{"compound": "InNOP", "space_group": "R-3m", "method": "ML-r2SCAN meta-GGA", "static dielectric constant κ": 13.8}
{"compound": "C4H4AgF4P2NbO", "space_group": "Cmce", "method": "ML-r²SCAN and r²SCAN+rVV10", "static dielectric constant κ": 5.05}
{"compound": "GeO₈Zn₆", "space_group": "Fm-3m", "method": "ML-PBE0", "static dielectric constant κ": 15.7}
{"compound": "Cr₃Cu₃FeO₁₈Sr₂V", "space_group": "P1", "method": "ML-r2SCAN meta-GGA", "static dielectric constant κ": 12.4}
{"compound": "LiBiO2", "space_group": "Fdd2", "method": "ML-r²SCANh", "static dielectric constant κ": 30.4}
{"compound": "Er2Ti3TePb2O14", "space_group": "P21", "method": "ML-r2SCAN meta-GGA", "static dielectric constant κ": 38.4}
{"compound": "GaPb₂SbSe₅", "space_group": "Pnma", "method": "ML-r2SCAN meta-GGA", "static dielectric constant κ": 39.4}
{"compound": "F₂OPt", "space_group": "Pca2₁", "method": "ML-r²SCAN and r²SCAN+rVV10", "static dielectric constant κ": 7.4}